Estimates, from a fitted model

For each compound: ML-estimated E_g [eV]; ML-estimated formation energy [eV/at.]; ML-estimated bulk modulus B [gigapascals]; ML-estimated volume per atom [Å³]; ML-estimated low-frequency dielectric constant
Zn2NF0.8I0.2: 3.0 -1.0 95 14.61 9.7
Pd0.99Pt0.01S2: 0.68 -0.27 42.9 18.97 14.4
AlBi2Te2I4Br: 1.0 -0.54 18.3 37.3 18.5
Al15S13W2P9: 1.9 -1.0 79 18.82 12.0
orthorhombic Pr4Se3S4 (Amm2, No. 38): 1.6 -2.1 71 24.4 20.7
YbMg3As3 (P63/mmc): 1.0 -1.0 55 22.8 18.3
NaBi3(ClO2)2: 3.1 -1.5 48.1 18.44 24.0
In3Sb2Se2Te8Tl5: 0.71 -0.33 23.3 32.1 52
ZnO0.84S0.16: 2.9 -1.7 122 13.17 8.6
ErV0.1P0.9O4: 4.6 -3.3 147 12.05 8.6
K2Zn(SiS3)2: 3.8 -1.2 23.8 24.2 7.5
GdSc2InO6: 4.9 -3.4 171 12.54 18.3
Fe0.95Ru0.05P2: 0.34 -0.51 157 12.88 30.2
Mg0.04Ga1.96O3: 5.1 -2.3 188 10.44 11.1
Tl3SbSe0.75S2.25: 1.5 -0.36 20.9 27.8 35.8
orthorhombic CaRh0.75Ga0.25O3 (Pnma, No. 62): 0.50 -2.1 168 11.54 19.4
GdCd4B3O9.97S0.03: 3.8 -2.3 125 12.01 11.9
TiSeO: 0.51 -2.2 51 17.16 36.5
ZnCaFe4O8: 1.8 -2.0 160 11.24 15.7
CsSrCl3: 7.8 -2.7 22.2 34.7 7.4
Cs2NiFe4N4: 0.76 -0.28 59 17.14 14.9
Cs2WCl5.17O0.83: 1.2 -1.8 13.3 29.5 6.6
Ba5Sb2In2P2Se14: 1.8 -1.2 31.5 29.8 15.4
AlS: 2.6 -1.2 31.9 20.9 8.7
Na6ZrSnTeO10: 3.8 -2.2 76 12.67 11.1
orthorhombic Ca5Si1.7Ge0.3SO12 (Pnma, No. 62): 6.3 -3.1 86 13.40 10.1
B0.1Ga0.9As: 1.4 -0.36 80 21.6 13.2
Ga1.98Al0.02O3: 5.0 -2.3 186 10.41 11.1
Sm3BSe3O3: 2.0 -2.7 75 19.29 16.5
Hf0.9Ti0.1Se2: 0.9 -1.4 36.7 24.5 41.4
KAg9Te5: 0.48 -0.23 43.8 24.9 18.9
K2Li2GeO4: 5.3 -2.1 52 13.71 8.0